Estimated by a model fitted to DFT

{"compound": "wurtzite gallium(III) nitride", "space_group": "P63mc", "system": "interstitial Ga complexed with Li at an interstitial site", "method": "ML-estimated HSE", "remark": "shallow levels aren't counted", "transition level above valence band (+4/+2) [eV]": 1.54}
{"compound": "sphalerite zinc telluride", "system": "B replacing Zn complexed with Sb replacing Zn", "method": "estimated HSE", "remark": "shallow levels aren't counted", "transition level above valence band (+1/0) [eV]": 1.06}
{"compound": "monoclinic zirconium oxide", "system": "La replacing Zr complexed with N at an interstitial site", "method": "ML-estimated HSE", "remark": "shallow levels aren't counted", "transition level above valence band (-2/-3) [eV]": 3.82}
{"compound": "4H-silicon carbide", "system": "I replacing C complexed with Mg replacing Si", "method": "surrogate HSE", "remark": "shallow levels aren't counted", "transition level above valence band (0/-1) [eV]": 2.68}
{"compound": "HfO2 (hafnium dioxide)", "space_group": "Pca21", "system": "Lu replacing Hf complexed with the Hf vacancy", "method": "estimated HSE", "remark": "shallow levels aren't counted", "transition level above valence band (0/-1) [eV]": 1.08}
{"compound": "hexagonal lanthanum(III) oxide", "system": "As replacing O complexed with Y replacing La", "method": "ML-estimated HSE", "remark": "shallow levels aren't counted", "transition level above valence band (+1/0) [eV]": 2.56}
{"compound": "HfZrO4", "space_group": "Pc", "system": "N on O's site next to interstitial Cu, an ordered alloy", "method": "surrogate HSE", "remark": "shallow levels aren't counted", "transition level above valence band (+6/+5) [eV]": 0.77}
{"compound": "wurtzite ZnO", "space_group": "P63mc", "system": "vacancy of O next to interstitial K", "method": "ML-HSE", "remark": "shallow levels aren't counted", "transition level above valence band (+3/+1) [eV]": 1.13}
{"compound": "Si2N2O (disilicon dinitride oxide)", "space_group": "Cmc21", "system": "Se replacing N complexed with the N vacancy", "method": "ML-estimated HSE", "remark": "shallow levels aren't counted", "transition level above valence band (0/-1) [eV]": 5.25}
{"compound": "wurtzite aluminum nitride", "space_group": "P63mc", "system": "C replacing N complexed with Be at an interstitial site", "method": "ML-predicted HSE", "remark": "shallow levels aren't counted", "transition level above valence band (+2/+1) [eV]": 0.04}
{"compound": "cubic gallium(III) phosphide", "system": "Nb replacing Ga complexed with H at an interstitial site", "method": "ML-HSE", "remark": "shallow levels aren't counted", "transition level above valence band (+1/0) [eV]": 1.18}
{"compound": "alpha-aluminium oxide", "system": "Mg replacing Al complexed with Mn replacing Al", "method": "surrogate HSE", "remark": "shallow levels aren't counted", "transition level above valence band (+1/0) [eV]": 1.24}
{"compound": "C (carbon)", "space_group": "Fd-3m", "system": "Mg at a substitutional site complexed with Na at an interstitial site", "method": "estimated HSE", "remark": "shallow levels aren't counted", "transition level above valence band (0/-1) [eV]": 2.24}
{"compound": "β-silicon nitride", "space_group": "P63/m", "system": "P replacing Si complexed with Li at an interstitial site", "method": "surrogate HSE", "remark": "shallow levels aren't counted", "transition level above valence band (-2/-4) [eV]": 5.69}
{"compound": "bixbyite indium sesquioxide", "space_group": "Ia-3", "system": "K replacing In complexed with Se replacing O", "method": "ML-predicted HSE", "remark": "shallow levels aren't counted", "transition level above valence band (+2/0) [eV]": 1.65}
{"compound": "diamond-cubic germanium", "system": "Au at a substitutional site complexed with Ga at a substitutional site", "method": "ML-predicted HSE", "remark": "shallow levels aren't counted", "transition level above valence band (0/-1) [eV]": 0.16}
{"compound": "cuprite (dicopper oxide)", "system": "Li replacing Cu complexed with C at an interstitial site", "method": "surrogate HSE", "remark": "shallow levels aren't counted", "transition level above valence band (+1/0) [eV]": 0.8}
{"compound": "HfSiO4 (hafnium orthosilicate)", "space_group": "I41/amd", "system": "Mg replacing Hf complexed with the Si vacancy", "method": "surrogate HSE", "remark": "shallow levels aren't counted", "transition level above valence band (0/-2) [eV]": 1.52}
{"compound": "InGaZnO4 (IGZO)", "space_group": "P2/m", "system": "W replacing Zn complexed with Zr replacing In, an ordered alloy", "method": "estimated HSE", "remark": "shallow levels aren't counted", "transition level above valence band (+4/+3) [eV]": 1.82}
{"compound": "low quartz (silicon dioxide)", "system": "Sc replacing Si complexed with F at an interstitial site", "method": "ML-predicted HSE", "remark": "shallow levels aren't counted", "transition level above valence band (+1/0) [eV]": 0.38}
{"compound": "zinc blende cadmium telluride", "system": "Be at an interstitial site complexed with H at an interstitial site", "method": "ML-estimated HSE", "remark": "shallow levels aren't counted", "transition level above valence band (+3/+1) [eV]": 0.31}
{"compound": "diamond cubic silicon", "space_group": "Fd-3m", "system": "Zn at a substitutional site complexed with Na at an interstitial site", "method": "ML-estimated HSE", "remark": "shallow levels aren't counted", "transition level above valence band (0/-1) [eV]": 0.26}
{"compound": "rhombohedral LaAlO3", "space_group": "R-3c", "system": "B on Al's site next to Zn on Al's site", "method": "estimated HSE", "remark": "shallow levels aren't counted", "transition level above valence band (0/-1) [eV]": 0.85}
{"compound": "ceria (cerium(IV) oxide)", "system": "I replacing O complexed with Si replacing Ce", "method": "ML-predicted HSE", "remark": "shallow levels aren't counted", "transition level above valence band (+5/+3) [eV]": 0.44}